Approximate values: calculated results with some random noise added.

If you need the ΔE_seg (deepest site) for the Ru host with Na solute at T = 800 K, approximate DFT (r2SCAN) gives about -1.12 eV.
Question: For sodium in hexagonal close-packed cobalt at 600 K, what is the ΔE_seg (deepest site) in approximate DFT (r2SCAN)? Answer: -0.80 eV.
Entry for Mo in Al at 750 K: approximate DFT (r2SCAN) ΔE_seg (deepest site) = -0.3 eV.
Modelling the Cu host with Ag solute at T = 450 K with approximate DFT (r2SCAN), one finds that the ΔE_seg (deepest site) is -0.81 eV.
Density functional theory with approximate DFT (r2SCAN) puts the ΔE_seg (deepest site) for the Pd host with B solute at T = 450 K at about -0.7 eV.
The approximate DFT (r2SCAN) result for the ΔE_seg (deepest site) of the Al host with Mo solute at T = 750 K is -0.69 eV.
Modelling the Ti host with O solute at T = 700 K with approximate DFT (r2SCAN), one finds that the ΔE_seg (deepest site) is about 0.13 eV.
Entry for the Pd host with Ir solute at T = 400 K: approximate DFT (r2SCAN) ΔE_seg (deepest site) = -0.6 eV.
The value we adopt for the approximate DFT (r2SCAN) ΔE_seg (deepest site) of the Pt host with Zr solute at T = 850 K is -0.53 eV.
The ΔE_seg (deepest site) obtained with approximate DFT (r2SCAN) for the Ir host with Ba solute at T = 750 K is about -3.7 eV.
[approximate DFT (r2SCAN)] The ΔE_seg (deepest site) for molybdenum in hexagonal close-packed cobalt at 450 K is about -0.39 eV.
In the approximate DFT (r2SCAN) description of the Ru host with Ca solute at T = 600 K, the ΔE_seg (deepest site) is -1.87 eV.
The approximate DFT (r2SCAN) data give the ΔE_seg (deepest site) for the Pt host with Co solute at T = 850 K as -0.09 eV.
The short answer is that the approximate DFT (r2SCAN) ΔE_seg (deepest site) for the Cu host with Y solute at T = 450 K is -2.0 eV.
In this work, the ΔE_seg (deepest site) for La in Pd at 800 K at the approximate DFT (r2SCAN) level is -1.37 eV.
Based on approximate DFT (r2SCAN), the ΔE_seg (deepest site) for the Cu host with Ta solute at T = 500 K is estimated at about -0.68 eV.
We consider silicon in hexagonal close-packed cobalt at 850 K, for which the approximate DFT (r2SCAN) ΔE_seg (deepest site) is about -0.09 eV.
